{"formula": "La4BiSe3", "sg": "No. 65", "xc": "ML-r2SCAN+rVV10", "estimated bandgap [eV]": 0.0}
{"formula": "BaMo3(BO3)4", "sg": "C2", "xc": "ML-r2SCAN+U", "estimated bandgap [eV]": 1.3}